Estimates, from a fitted model

Columns: ML-estimated melting point [K]; ML-estimated heat of formation [eV/atom]; ML-estimated highest phonon frequency [wavenumbers]; ML-estimated Debye temperature [K]
SnGeSe3 is 880 -0.38 303 180
Ni2Nb is 1700 -0.23 248 400
CeNORb is 1600 -2.1 716 300
SeTl3 is 730 -0.25 106 100
Hg2NaBrI4 is 510 -0.64 221 94
Ta3SmS6 is 2000 -1.5 410 310
Hf57Pt13 is 2000 -0.51 193 220
PdCo3 is 1600 -0.03 258 400